Throughout this document, values are a machine-learned model's estimates of what the named functional would produce, not calculations or measurements. Some random noise has been added.

As for the Te_Ge substitutional defect at the interface between Ti and Ge(110) (remark: an idealized interface), the interfacial segregation energy (energy at the preferred interface site, taking the semiconductor interior as zero) with ML-r2SCAN comes out at about -2.38 eV.
If ML-r2SCAN+rVV10 is used for a film of Au(001) on IrO2(110) (rutile structure) with 3.8 C atoms per square nanometre at the interface (remark: this method has passed no lab check, and failed one on pairs that react), the resulting work of separation is 1.36 J/m2.
Based on ML-HSE06, the binding energy (neutral pair relative to its separate neutral parts, positive if bound) for one Ag atom in an interstitial position and one Re atom in place of a host Sn atom in adjacent positions in the SnO (P4/nmm) lattice is estimated at 1.5 eV.
Note that the ML-HSE06 binding energy (drop in energy from two distant neutral defects to one neutral pair) for litharge-type SnO containing an extra S atom between lattice sites and Au at a site normally held by Sn as nearest neighbours is 0.3 eV.
With exchange and correlation described by ML-HSE06, the pair binding energy (energy of the isolated neutral defects minus that of the neutral pair) for the nearest-neighbour pair of the Ag-on-Si substitution and As at a site normally held by Ge in SiGe (F-43m) is 1.7 eV.
ML-r2SCAN puts the segregation energy (final minus initial energy as the dopant leaves the semiconductor interior for the best interface site) for the N interstitial at the interface between Nb3Ge and Ge(111) (remark: an idealized interface) at -3.37 eV.
Entry for the centre in AlN (P63mc) resulting from the capture of the Cl_i defect by the V_Al defect: ML-HSE06 pair binding strength (energy by which the neutral pair lies below its separate neutral constituents) = about 6.03 eV.
The ML-r2SCAN number for the work of adhesion (energy per area to part the interface into relaxed surfaces, leaving the impurity where the energy is lower) of the Sn(100)/orthorhombic perovskite-type LaGaO3(120) interface with S at a dose of 1.1e15 cm^-2 (remark: not checked against measurements) is 0.3 J/m².
ML-HSE06 | a complex of the Nb-on-Si substitution and a vacancy on the Si sublattice at nearest-neighbour separation in Si2N2O (Cmc21) (remark: all defects neutral) | defect-defect binding energy | 6.02 eV
Q: What is the ML-r2SCAN+rVV10 work of separation after relaxation for Pd(001) on fluorite-type CdF2(111) with 1/4 ML of C where the two meet (remark: this method failed a lab check: a work of adhesion's change between two substrates)? A: 0.98 J/m2.
The work of adhesion (energy per area to part the interface into relaxed surfaces, leaving the impurity where the energy is lower) obtained with ML-r2SCAN for NiGe(210) (MnP structure) covered first with Cr at a dose of 7.0e14 cm^-2 and then with Fe(110) (remark: not checked against measurements) is 3.8 J/m².
Note on the Zn interstitial with B at a site normally held by Si as its nearest neighbour in SiGe, ordered as zinc blende (the real alloy is random): neutral-pair binding energy with ML-HSE06 is 1.60 eV.
With the ML-r2SCAN functional, the segregation energy (energy change on moving the dopant from inside the semiconductor to its most stable interface site) for the Au interstitial at the Nb3Ge/Si(001) interface (remark: an idealized interface) works out to about -3.1 eV.
ML-HSE06 | a complex of one Sc atom in an interstitial position and Be occupying one Ge site at nearest-neighbour separation in SiGe (F-43m) | pairing energy (isolated neutral defects minus neutral pair, positive if bound) | 2.62 eV
